Estimates, from a fitted model

Columns: ML-estimated E_g [electronvolts]; ML-estimated polycrystalline bulk modulus [GPa]
tetragonal Ba₀.₂Ca₁.₈GeSiN₄ [I-4, tetragonal]: 4.18 138
K₄Zr₆C₂N₆O₉: 3.54 84
GaP₀.₅Sb₀.₅: 1.46 73
Rb₀.₉₂Cs₀.₀₈InSe₂: 2.58 20.6
Te₀.₉₄W₀.₀₆O₃: 3.16 99
BaLa₂Sn₅S₁₄: 1.77 45.6
SnO1.88S0.12: 3.33 173
N₀.₀₂C₀.₉₈: 3.52 243
Ba₁.₈Sr₀.₂ScTaO₆: 4.40 162
Cd₂GeO₃.₉S₀.₁: 3.20 110
Zn₂Si₀.₈Ge₀.₂S₄: 3.50 57
Pr₈Sm₄S₉N₆: 1.81 72
K₄IrS₄: 1.29 21.6
Yb₀.₅Dy₀.₅FeO₃: 1.94 169
Pb₀.₉₆Hg₀.₀₄Se: 0.22 52
FeBi(WO₃)₃: 1.19 144